ML estimates for known or invented materials (not first-principles results):

Formula  Symmetry  Case  Theory  Remark  Result
Al2 Cu2 S3 Te1  C2  F on the Te site, in the growth that favours it most  ML-r2SCAN with HSE06 band edges  further charges may be stable  defect formation enthalpy with the Fermi energy at midgap 1.81 eV
BaCoF5  P212121  -  ML-r2SCAN+U  -  average electron effective mass 48 m_0
ScAl3N4(010) [wurtzite (11-20)] with a MgO(100) overlayer  -  -  ML-r2SCAN+rVV10  this method failed a lab check  interfacial work of separation 1.41 J/m²
Al1 Dy1 Mg14 Mn1 Zr1  Amm2  -  ML-DFT-r2SCAN  4f levels left out  estimated band gap Eg 0.00 eV
Ag1 B5 Hg2 Se12 Si1  R-3  -  ML-evGW0  -  estimated band gap Eg 2.44 eV
bilayer SbAsO4  -  -  ML-r2SCAN+rVV10  this method failed a lab check  work of adhesion 0.436 J/m²
Ba2Ag2SbF9  P-1  -  ML-DFT-HSE06  -  estimated band gap Eg 4.41 eV
R-3m CdCl2(0001) on Pnma SrIn2O4(001), fit 2  -  -  ML-r2SCAN+rVV10 with HSE06 band edges  -  valence band lineup (CdCl2 measured from SrIn2O4) -2.07 eV
Ba2 Na3 S6 U1  C2/m  -  ML-r2SCAN+rVV10  -  estimated band gap Eg 1.54 eV
LiBiSnTe3  P3m1  -  ML-r2SCAN+rVV10  -  G-modulus 20.2 GPa
La1 O6 Re3  P-1  temperature: 300  ML-DFT-r2SCAN  -  mean κ_lat at 300 K with no phonon–isotope scattering (r2SCAN phonon BTE) 8.9 W/mK
melt-quenched amorphous Al–La–Ta–O (20.5 at.% Al, 15.1 at.% La, 3.1 at.% Ta and 61.2 at.% O)  -  -  ML-DFT-r2SCAN  a learned potential made the glass  estimated band gap including tail states 4.16 eV
Hf2PtBe3  P63/mmc  -  ML-DFT-r2SCAN  -  estimated band gap Eg 0.00 eV
Ag16Be7MnGe8S32  I-4  (213) surface, from the bulk band edges  ML-DFT-HSE06  -  ionization potential (IP) 6.53 eV
Pm-3m FeCo(110) on P-4m2 AlGaAs2(100) [zincblende (110)]  -  -  ML-r2SCAN+rVV10 with HSE06 band edges  this method failed a lab check  n-type barrier height 0.63 eV
Co2 Ga5 O11 Sc1  Pmma  at 300 K  ML-DFT-r2SCAN  -  phonon thermal conductivity of the isotopically pure crystal 13.1 W/mK
Mo(110) on a TeO2(100) substrate  -  -  ML-r2SCAN+rVV10 with HSE06 band edges  -  n-type barrier height 1.99 eV
nickel pyroarsenate  C2/m  -  ML-r2SCAN+U  -  average electron effective mass 0.41 m_0
Bi2 Pd15 Y3  P4/mmm  -  ML-DFT-HSE06  -  estimated band gap Eg 0.00 eV
O16 Si5 Zn6  I-43m  -  ML-r2SCAN, quasi-harmonic to first order  -  mean linear thermal expansion coefficient at 300 K from r2SCAN 1.3 10⁻⁶/K
La6Mg10MnN14  P63mc  -  ML-DFT-r2SCAN  -  ε(0) 25.2
Be2 Ca1 Cs2 Te4  P21  -  ML-DFT-HSE06  -  estimated band gap Eg 2.94 eV
InxGa1−xP (x = 0.5)/Si1−xGex (x = 0.9375) heterojunction on GaAs(001)  -  -  ML-HSE06 + SOC  this method failed a lab check  valence band lineup (In0.5Ga0.5P measured from Si0.0625Ge0.9375) -0.95 eV
B6 Mo1 Ta2(20-21) surface  P6/mmm  -  ML-DFT-PBEsol  -  surface energy per unit area 1.99 J/m²